Neither calculated nor measured, every value below is a machine-learned model's estimate of what the named method would find. Some random noise has been added.

Surrogate HSE06 puts the trapping energy (energy released when the neutral cluster binds one more neutral interstitial) for the N2V cluster in silicon with the Mo_i defect attached at about 2.2 eV.
Using surrogate r2SCAN, we find that the work of adhesion (energy per area to part the interface into relaxed surfaces, leaving the impurity where the energy is lower) for the interface between TiAl(101) and La2SiO5(-101) (X1 oxyorthosilicate structure) containing 10.4 P atoms per square nanometre (remark: not checked against measurements) is 0.6 J/m².
For one Al atom in an interstitial position at the boundary between Si(110) and a film of V (bcc) (remark: an idealized interface), the dopant segregation energy (positive if the dopant prefers the semiconductor interior to every interface site) at the surrogate r2SCAN level of theory is about -2.66 eV.
System: one Na atom in place of a host Si atom next to Bi occupying one Si site in silicon; functional: surrogate HSE06; pair binding strength (energy by which the neutral pair lies below its separate neutral constituents): 2.1 eV.
Q: What is the surrogate r2SCAN relaxed separation work (lower of the values for leaving the impurity on the film or on the substrate) for an overlayer of Rh(111) on MgO(110) (rock salt structure) with O at a dose of 4.0e14 cm^-2 at the buried interface (remark: not checked against measurements)? A: 1.66 J/m2.
Result for the nearest-neighbour configuration of Y substituting for Si and Ru occupying one Ge site in SiGe, ordered as zinc blende (the real alloy is random), surrogate HSE06 level, neutral-pair binding energy: 1.76 eV.
As for a single Li interstitial next to the Bi-on-Si substitution in SiGe (F-43m) (remark: all defects neutral), the pair binding energy with surrogate HSE06 comes out at about 0.2 eV.
We consider a pair of adjacent defects in fluorite CeO2 comprising Au on the Ce sublattice and a single Cl interstitial, for which the surrogate HSE06 pair binding energy (neutral charge states, negative if unbound) is 1.6 eV.
The table lists the surrogate HSE06 binding energy (neutral pair relative to its separate neutral parts, positive if bound) for an interstitial F atom and substitutional Br on the O site in adjacent positions in the Sc2O3 (Ia-3) lattice as about 4.1 eV.
Going by surrogate r2SCAN, the dopant segregation energy for the O interstitial at the plane of contact between Pb and SiGe(110) (remark: an idealized interface) should be about -0.8 eV.
For the best-site segregation energy of Ag at an interstitial site at the interface between IrSi (MnP type) and SiGe(001) (remark: an idealized interface), surrogate r2SCAN yields -1.45 eV.
Based on surrogate HSE06, the binding energy of the added interstitial for an interstitial Fe atom trapped by the vacancy-centred B3V cluster in Ge (remark: all defects neutral) is estimated at about 3.8 eV.
The surrogate HSE06 number for the defect-pair binding energy (all species neutral, positive for attraction) of a pair of adjacent defects in CaF2 comprising Cl on the F sublattice and a single O atom replacing F is -0.1 eV.
We consider interstitial Au added to the dopant-decorated vacancy B4V in silicon (remark: all defects neutral), for which the surrogate HSE06 binding energy of the added interstitial is 4.4 eV.
The surrogate HSE06 functional places the pair binding energy (neutral charge states, negative if unbound) for As occupying one Si site paired with an extra vanadium atom between lattice sites at nearest-neighbour distance in HfSiO4 at 1.67 eV.
